Estimated by a model fitted to DFT

Calculations on Ti$_{6}$O (0001) [P-31c] deposited on In (101) [I4/mmm] with estimated r2SCAN+rVV10 yield a work of separation of 2.8 J m-2.
With estimated r2SCAN+rVV10, we obtain for TmIn$_{3}$ (110) [Pm-3m] deposited on MoP (10-10) [P-6m2] a work of separation of 2.3 J m-2.
With estimated r2SCAN+rVV10, we obtain for Be (0001) [P6$_{3}$/mmc] deposited on Mo$_{3}$Si (111) [Pm-3n] a work of separation of 4 J m-2.
With estimated r2SCAN+rVV10, we obtain for the Tl (0001)/B-terminated ScB$_{2}$ (0001) (aluminium diboride structure) interface (remark: this method has passed no lab check, and failed one on pairs that react) a work of separation of 2 J m-2.
Calculations on ScF$_{3}$ (100) [Pm-3m] deposited on Ba$_{3}$TiS$_{5}$ (001) [I4/mcm] with estimated r2SCAN+rVV10 yield a work of separation of 1 J m-2.
Calculations on CdS (10-10) [P6$_{3}$mc] deposited on Lu$_{2}$SiO$_{5}$ (10-1) [C2/c] with estimated r2SCAN+rVV10 yield a work of separation of 0.7 J m-2.
With estimated r2SCAN+rVV10, we obtain for YAg (110) [Pm-3m] deposited on CuTe (001) [Pmmn] a work of separation of 1.5 J m-2.
Calculations on R32 Ni3Se2(01-12) on Pnma NiSi(111) with estimated r2SCAN+rVV10 yield a work of separation of 1.4 J m-2.
Calculations on P63/mmc Ho(10-10) on Pm-3n Nb3Au(100) with estimated r2SCAN+rVV10 yield a work of separation of 3.5 J m-2.
With estimated r2SCAN+rVV10, we obtain for BaO$_{2}$ (001) [I4/mmm] deposited on CaO$_{2}$ (001) [I4/mmm] a work of separation of 0.4 J m-2.
With estimated r2SCAN+rVV10, we obtain for Nb$_{6}$C$_{5}$ (11-1) [C2/m] deposited on ThTe (111) [Pm-3m] a work of separation of 3 J m-2.
Calculations on Be (10-10) [P6$_{3}$/mmc] deposited on LaAsTe (101) [Pnma] with estimated r2SCAN+rVV10 (remark: this method failed a lab check: work of separation) yield a work of separation of 1 J m-2.